Crystal & Space group & Functional & Ionisation energy [eV] \\
\hline
GeIn$_4$Sb$_4$Te (010) & Cm & ML-r2SCAN+rVV10 & 4.8 \\
Ag$_6$Al$_2$Ba$_3$P$_4$Sb$_2$ (10-14) & R-3 & ML-r2SCAN+rVV10 & 3.6 \\
C$_{14}$H$_{16}$CdN$_2$O$_6$ (010) & P2$_1$/c & ML-r2SCAN & 5.9 \\
Np$_3$O$_{30}$P$_6$Ra$_3$Y$_4$ (510) & Immm & ML-r2SCAN & 4.4 \\
Cu$_2$FFeSe$_3$Zn (010) & Pmn2$_1$ & ML-r2SCAN & 5.2 \\
Cd$_3$Lu$_8$O$_{16}$Sr (010) & Pmn2$_1$ & ML-r2SCAN & 5.8 \\
F$_2$Sr (111) & Fm-3m & ML-r2SCAN+rVV10 & 8.2 \\
C$_4$PbSi$_3$ (100) & I-42m & ML-r2SCAN & 5.1 \\